Predictions of a model fitted to DFT for known or invented materials

Zr4TiSnC2 (P-6m2) by ML-r²SCAN => shear elastic modulus 78 GPa
CaTi2VC4 (P2/c) by ML-r²SCAN => shear elastic modulus 116 GPa
Hf4RhAu (P4/mmm) by ML-r²SCAN => shear elastic modulus 61 GPa
Mn2CuGa (P4/nmm) by ML-r²SCAN => shear elastic modulus 46.6 GPa